Surrogate-model predictions

1. monoclinic zirconia (space group P21/c), Zr-site Si paired with O-site I: estimated HSE06 (remark: shallow levels aren't counted) transition level above valence band (+1/-1) 4.62 eV
2. hafnon (hafnium silicate), Si antisite on the Hf site paired with Si-site Cd: ML-HSE06 (remark: shallow levels aren't counted) transition level above valence band (-2/-3) 5.99 eV